Machine-learning estimates for possibly hypothetical materials (not calculations):

Task: estimate the ML-r²SCAN result for Ba3N7P3 (No. 13) (at a temperature of 300 K).
Answer: anharmonic phonon line width in % of frequency (heat-capacity-weighted average) 1.1